| compound | functional | remark | EWF [eV] |
|---|---|---|---|
| AuMo gate electrode on ZrO₂ | ML-r2SCAN | a learned potential made the glass; this method failed a lab check | 4.4 |
| crystalline Hf3V on amorphous ZrO2 with 7 O/nm² between them | ML-r2SCAN | a learned potential made the glass; this method failed a lab check | 3.5 |
| crystalline Cu₃MoN₄ gate electrode on HfO₂, with 7 O/nm² at the interface | ML-r2SCAN | a learned potential made the glass; this method failed a lab check | 5.1 |
| AlSi gate electrode on ZrO₂, with 7 O/nm² at the interface | ML-r2SCAN | a learned potential made the glass; this method failed a lab check | 3.7 |
| Ni3Mn on amorphous HfO2 | ML-r2SCAN | a learned potential made the glass; this method failed a lab check | 4.3 |
| largely disordered PtY on amorphous ZrO2 with 2 O/nm² between them | ML-r2SCAN | a learned potential made the glass; this method failed a lab check | 3.5 |
| crystalline Os₃Ag gate electrode on ZrO₂ | ML-r2SCAN | a learned potential made the glass; this method failed a lab check | 4.5 |
| NbSi₃ gate electrode on ZrO₂, with 4.5 O/nm² at the interface | ML-r2SCAN | a learned potential made the glass; this method failed a lab check | 3.9 |